Surrogate-model predictions

Ti5Si3(10-11)/PtGe(101) interface by ML-r²SCAN+rVV10 → work of separation 3.7 J/m²